Predictions of a model fitted to DFT for known or invented materials (not calculations):

Formula; Space group; Case; Theory; Remark; Result
La6Re5Tc5O44; P-42m; -; ML-r2SCAN+U and HSE06; -; static k value 6.6
K2B2S3O13; P21/c; -; ML-r2SCAN meta-GGA; -; hole effective mass 24.4 m0
Tm3ZrGa2N6; Pm; (010) surface plane; ML-r2SCAN meta-GGA; -; work function 3.02 eV
H3TaTe3S; R3m; -; ML-HSEsol; -; estimated electronic band gap 1.14 eV
amorphous Ge27.8Ca8.3O63.9; -; -; ML-r2SCAN meta-GGA; a learned potential made the glass; static relative permittivity 8.6
Mg3Ba2Se5; I-4m2; -; ML-G0W0 with spin-orbit coupling; -; estimated electronic band gap 3.50 eV
CaBi2O4; R3m; -; ML-r2SCAN meta-GGA; without LO-TO splitting; highest Γ-point phonon frequency 547 1/cm
SnGeIrO6; P42nm; at 300 K; ML-r2SCAN meta-GGA; -; lattice contribution to thermal conductivity in the isotopically pure limit 28.5 W/m·K